Learned estimates of DFT results for known or invented materials (not simulated directly)

| Crystal | Theory | Remark | Mass density ρ_m [g cm⁻³] |
|---|---|---|---|
| a-Al₀.₅₄Si₀.₄₂Lu₀.₀₄Ox | ML-r²SCAN+rVV10 | a learned potential made the glass | 2.9 |